Estimated by a model fitted to DFT

Task: estimate the surrogate HSE06 result for the 1NN complex of Ca on the Zr sublattice with substitutional Be on the Zr site in monoclinic ZrO2.
Answer: binding energy at E_F = the host's own trapped hole's level 1.34 eV

Q: What does estimated HSE06 give for the Be-on-Si substitution with F at an interstitial site as its nearest neighbour in β-SiC?
A: The binding energy (Fermi level at mid-gap) is 1.86 eV.

Task: estimate the ML-estimated HSE06 result for a Mo atom occupying a Ga site paired with a missing Ga atom in β-Ga2O3.
Answer: binding energy with pair and constituents neutral 4.72 eV

Task: estimate the ML-estimated HSE06 result for Br at an O site next to a Mg atom occupying a Hf site in monoclinic HfO2.
Answer: fixed-charge binding energy (q = +1) 1.97 eV

Task: estimate the ML-HSE06 result for substitutional Re on the W sublattice beside C on the Se site in bulk 2H-WSe2.
Answer: binding energy (attraction positive) for C_Se(0) + Re_W(+1) → C_Se–Re_W(+1) 0.1 eV

Task: estimate the ML-estimated HSE06 result for Mn at an interstitial site with S at a site normally held by N as its nearest neighbour in 2H-AlN.
Answer: complex binding energy for total charge +4 -1.69 eV

Task: estimate the surrogate HSE06 result for the La_Zn-Mg_Zn pair in wurtzite ZnO (P63mc).
Answer: binding energy, neutral complex from neutral partners 0.02 eV

Q: What does ML-predicted HSE06 give for the nearest-neighbour pair of one In atom in place of a host Zn atom and F at an interstitial site in zinc-blende ZnS?
A: The binding energy (positive if they attract) (between neutral defects) is 3.31 eV.

Q: What does ML-estimated HSE06 give for the nearest-neighbour configuration of the Fe-on-Hf substitution and the Hf vacancy in HfZrO4 (Pc) (an ordered alloy)?
A: The fixed-charge binding energy for Fe_Hf(-1) + v_Hf(-2) → Fe_Hf–v_Hf(-3) is 0.09 eV.

Task: estimate the surrogate HSE06 result for interstitial Mn and the P vacancy side by side in 3C-GaP.
Answer: stabilization energy of the pair in v_P(-1) + Mn_i(0) → v_P–Mn_i(-1) 1.95 eV

Task: estimate the ML-estimated HSE06 result for Se on O's site next to Si on O's site in rhombohedral LaAlO3.
Answer: Fermi-level-dependent binding energy at mid-gap 0.92 eV

Q: What does surrogate HSE06 give for a single N vacancy and the Co_i defect side by side in h-BN?
A: The binding energy (positive if they attract) (v_N(0) + Co_i(+1) → v_N–Co_i(+1)) is 2.56 eV.